Q: What does ML-DFT (r2SCAN) give for orthorhombic TiMg₂F₈ (space group Pbcm, orthorhombic)?
A: The bulk modulus B is 81 GPa.

Task: estimate the ML-DFT (r2SCAN) result for triclinic B₅S₃O₂ (space group P1̄, triclinic).
Answer: bulk modulus B 27 GPa

Q: What does ML-DFT (r2SCAN) give for tetragonal Hf₃O₄Al (space group I4/mmm, tetragonal)?
A: The bulk modulus B is 207 GPa.

Task: estimate the ML-DFT (r2SCAN) result for orthorhombic GaCo₅Y₁₂ (space group Immm, orthorhombic).
Answer: bulk modulus B 55 GPa

Task: estimate the ML-DFT (r2SCAN) result for cubic Ac₂InSbPd₂ (space group Im3̄, cubic).
Answer: bulk modulus B 70 GPa

Task: estimate the ML-DFT (r2SCAN) result for V2Cu5Zn (space group P4/mmm).
Answer: bulk modulus B 147 GPa

Q: What does ML-r2SCAN+rVV10 give for rhombohedral VBe₁₅S₁₆ (space group R3̄m, rhombohedral)?
A: The bulk modulus B is 97 GPa.

Q: What does ML-r2SCAN+rVV10 give for Ac3SnI3 (space group I4132)?
A: The bulk modulus B is 28 GPa.